# Neural-network predictions for known or invented materials

1. In2Mn3Pt2 in R-3m, #166: ML-r²SCAN elastic constant C12 98 GPa
2. As3Ge3Ho4La8S6 in P3m1, #156: ML-r²SCAN elastic constant C12 41 GPa
3. ScGaSi in Cmcm: ML-r²SCAN elastic constant C12 60 GPa
4. Ca3GeMg2 in Cmmm, #65: ML-r²SCAN elastic constant C12 8 GPa
5. K3Tl2Cr3Ag4F18 in Fm-3m: ML-r²SCAN+U elastic constant C12 45 GPa
6. Mn3Ni4Rh2 in I4/m, #87: ML-r²SCAN elastic constant C12 144 GPa
7. Al4CaGa3 in P4/mmm, #123: ML-r²SCAN elastic constant C12 44 GPa
8. Sr2GeTe4 in Ama2: ML-r²SCAN+rVV10 elastic constant C12 16 GPa
9. AlGeInO4 in Imma, #74: ML-r²SCAN+U elastic constant C12 74 GPa
10. Li8O6Sn in R-3, #148: ML-r²SCAN elastic constant C12 58 GPa
11. Ca2Ni10RhSi6 in Pnma, #62: ML-r²SCAN elastic constant C12 121 GPa
12. La2S5Zr in Pnma, #62: ML-r²SCAN elastic constant C12 57 GPa
13. Cd2MgPd in P4/mmm, #123: ML-r²SCAN elastic constant C12 71 GPa
14. HoUSb4Pd4Pt4 in Pca21: ML-r²SCAN elastic constant C12 107 GPa
15. Be4CsFe3O12 in Im-3m, #229: ML-r²SCAN+U elastic constant C12 87 GPa
16. Nb3NiIr2In2Ga in Amm2: ML-r²SCAN elastic constant C12 144 GPa